Within an ML model of a learned potential, amorphous Al₁₇.₂La₁₆.₈Si₅.₁O₆₁ is found to have a specific mass of 4.5 g/cm^3.
Within an ML model of a learned potential, amorphous Sc₁₈.₆Si₁₃.₈La₄.₈O₆₂.₈ is found to have a specific mass of 3.7 g/cm^3.
Within an ML model of a learned potential, amorphous AsSbTeS (atomic ratio As:Sb:Te:S = 4:5:86:5) is found to have a specific mass of 5.8 g/cm^3.
Within an ML model of a learned potential, amorphous Si₂₁.₃Ta₈.₇Y₂.₃O₆₇.₇ is found to have a specific mass of 3.7 g/cm^3.
Within an ML model of a learned potential, amorphous GaTe₃ is found to have a specific mass of 5.4 g/cm^3.
amorphous Si–Al–O–N (26 at.% Si, 12.8 at.% Al, 41 at.% O and 20.2 at.% N) was studied in an ML model of a learned potential, where its specific mass equals 2.7 g/cm^3.
amorphous GeAsSbTe (atomic ratio Ge:As:Sb:Te = 36:7:19:38) was studied in an ML model of a learned potential, where its specific mass equals 5.5 g/cm^3.
Within an ML model of a learned potential, amorphous Y–O–N (42.2 at.% Y, 46.8 at.% O and 11 at.% N) is found to have a specific mass of 4.8 g/cm^3.
amorphous GeSiTeSe (atomic ratio Ge:Si:Te:Se = 15:20:38:27) was studied in an ML model of a learned potential, where its specific mass equals 4.2 g/cm^3.
amorphous Si96Ti4 oxide was studied in an ML model of a learned potential, where its specific mass equals 2.2 g/cm^3.
amorphous Al48Si43Sc9 oxide was studied in an ML model of a learned potential, where its specific mass equals 2.6 g/cm^3.
amorphous Si88Ti8Y4 oxynitride with 31% N was studied in an ML model of a learned potential, where its specific mass equals 2.7 g/cm^3.